Estimates, from a fitted model

For each compound: ML-estimated Debye temperature Θ_D [kelvin]; ML-estimated heat conductivity [W/mK]; ML-estimated Young's modulus [GPa]; ML-estimated volume per atom [Å³]; ML-estimated formation enthalpy [eV/atom]
Hf₀.₉Ti₀.₁S₂ | 235 4.9 64 22.0 -1.73
Ni₁₁V₆O₂₆ (P-1, No. 2) | 542 5.8 160 10.60 -1.83
Cu₃Li₂B | 319 43 80 12.12 -0.05
In₀.₅Ni₀.₅O | 369 25 140 12.17 -1.38
KSiBi | 194 2.2 39 32.1 -0.24
Nb₂Ti₂Na₂O | 311 6.3 100 17.67 -0.71
Co₃C₂ | 529 13 250 8.77 0.12
GdCeSi (Pnma, No. 62) | 228 3.0 78 27.1 -0.69
Ca₃O₂Se | 451 7.7 130 17.65 -2.96
YGe₄Fe₆ | 401 5.1 170 14.05 -0.31
HoBRh | 278 15 120 15.38 -0.73
Ag₈O₆Si (Pna2₁, No. 33) | 187 0.9 41 14.58 -0.73
Na₂As₃ | 233 1.4 33 24.9 -0.36
MoSb₂ | 301 7.6 160 21.6 -0.09
Li₃Si₁.₅P₁.₅Ag₂ | 332 6.8 80 16.27 -0.38
YO₄Au₂ | 325 6.0 150 12.88 -1.55